Estimated by a model fitted to DFT

## θ-Al2O3, Re on Al's site next to interstitial C
ML-predicted HSE06 results
neutral complex dissociation energy: 1.52 eV

## diamond cubic Si, interstitial Cr atom with interstitial Na as its nearest neighbour
ML-HSE06 results
pair binding energy for a Fermi level at the valence band's top: -0.18 eV

## monoclinic ZrO2, tungsten replacing a zirconium atom beside substitutional hafnium on the zirconium sublattice
surrogate HSE06 results
binding energy for Hf_Zr(0) + W_Zr(-1) → Hf_Zr–W_Zr(-1): -0.02 eV

## wurtzite GaN, Se_N substitutional defect in the first coordination shell of one Nb atom in place of a host Ga atom
surrogate HSE06 results
binding energy of the +1 complex: 0.42 eV

## monoclinic Ga2O3, Sr on Ga's site next to interstitial Li
ML-HSE06 results
binding energy in the neutral charge state: 3.91 eV

## tetragonal SrTiO3 [I4/mcm], complex of an In atom occupying a Sr site and Ta in place of one Ti atom
estimated HSE06 results
energy lowering upon pairing, In_Sr(0) + Ta_Ti(+1) → In_Sr–Ta_Ti(+1): -0.07 eV

## o-HfO2 [Pca21], nearest-neighbor pair of a V_O vacancy and Mo in place of one Hf atom
ML-estimated HSE06 results
binding energy for Mo_Hf(+2) + v_O(+2) → Mo_Hf–v_O(+4): -0.33 eV

## MgO [Fm-3m], one Ge atom in place of a host Mg atom immediately neighbouring one S atom in place of a host O atom
ML-estimated HSE06 results
binding energy associated with Ge_Mg(0) + S_O(0) → Ge_Mg–S_O(0): 0.68 eV